Predictions of a model fitted to DFT for materials that may not exist:

Q: What does ML-r²SCAN give for monoclinic lithium zinc orthogermanate (Pc, No. 7) (remark: without LO-TO splitting)?
A: The highest zone-center phonon frequency is 749 cm-1.

Task: estimate the ML-r2SCAN+rVV10 with HSE06 band edges result for the Mg3Sb2(10-11)/ZrSe3(101) interface.
Answer: valence offset (film less substrate) 0.54 eV